Output of a DFT surrogate (not calculations)

Compound, Symmetry, Theory, SOC-induced spin-splitting parameter α (conduction band) [eV Å]
Ba3Mg2Mn3Ag6F22, C2, ML-r2SCAN + spin-orbit coupling, 0.0454
SrHgCd2H8, Pmmm, ML-r2SCAN + spin-orbit coupling, 0.0000
RbBCl3, Pnnm, ML-r2SCAN + spin-orbit coupling, 0.0000
SrAl6PbSeO12, Imm2, ML-r2SCAN + spin-orbit coupling, 0.1761
C12H20N2OSi, P-1, ML-r2SCAN + spin-orbit coupling, 0.0000
Rb2Sr(CS3)2, R-3m, ML-r2SCAN + spin-orbit coupling, 0.0000
digallium tritelluride (Ga2Te3), R-3, ML-r2SCAN + spin-orbit coupling, 0.0000
Fr2GeO3, R-3m, ML-r2SCAN + spin-orbit coupling, 0.0000
Ag3AuBr6, P21/c, ML-r2SCAN + spin-orbit coupling, 0.0000
RbBiBr3, R-3, ML-r2SCAN + spin-orbit coupling, 0.0000
YAcH6, R-3m, ML-r2SCAN + spin-orbit coupling, 0.0000
La3CdTe4At3Se3, Cmc2_1, ML-r2SCAN + spin-orbit coupling, 0.2949
Li2SrAsH, Cmcm, ML-r2SCAN + spin-orbit coupling, 0.0000
RbGeSbBr6, P312, ML-r2SCAN + spin-orbit coupling, 0.2002
CGeOCl2, C2/m, ML-r2SCAN + spin-orbit coupling, 0.0000
C12H5I5, P-1, ML-r2SCAN + spin-orbit coupling, 0.0000
KNaAg2Se2, P-3m1, ML-r2SCAN + spin-orbit coupling, 0.0000
ordered MnGe0.5Sn0.5Cl3, Pmm2, ML-r2SCAN + spin-orbit coupling, 0.2003
BPSe4, P2_1/c, ML-r2SCAN + spin-orbit coupling, 0.0000
LiTl2IrCl6, P-3m1, ML-r2SCAN + spin-orbit coupling, 0.0000
SrLaNaTeS2, R-3m, ML-r2SCAN + spin-orbit coupling, 0.0000
Li2HgBr4, I-4, ML-r2SCAN + spin-orbit coupling, 0.0736
VTa(AsO4)2, C2/m, ML-r2SCAN + spin-orbit coupling, 0.0000
C13H15BiO4, P-1, ML-r2SCAN + spin-orbit coupling, 0.0000